Estimates, from a fitted model

# ML-estimated elastic modulus E [GPa]; ML-estimated volume per atom [Å³]; ML-estimated bulk modulus [GPa]; ML-estimated thermal conductivity λ [W/(m K)]
AuNb0.8Zr0.2 [Fm-3m, no. 225]: 160, 17.66, 180, 18
Sc2RhC2: 180, 13.02, 160, 17
Ag0.94Au0.06: 90, 17.05, 110, 320
Mn2.99Cr0.01NiN0.87 [Pm-3m, no. 221]: 210, 11.68, 130, 11
V8Zr2C9N: 400, 10.19, 240, 18
Nb0.63Fe0.37: 230, 15.31, 210, 13
K2Zr2W3C18O23: 40, 16.85, 33, 3.3
Cu6GaSiC4: 140, 11.92, 120, 4.0
Pt0.88Rh0.12: 190, 14.88, 270, 53
B0.05P0.95: 43, 21.3, 25, 6.8
HfFe: 240, 15.66, 160, 57
In3ClO8 [P21/c, no. 14]: 71, 13.84, 72, 3.6
Nb0.9Mn2.1: 230, 13.58, 170, 6.3
Ti2FeO: 210, 12.13, 180, 12
AlFeAu2 [Fm-3m, no. 225]: 90, 15.12, 160, 19
Pb0.98Sr0.02Zr0.53Ti0.47O3: 110, 13.61, 100, 1.6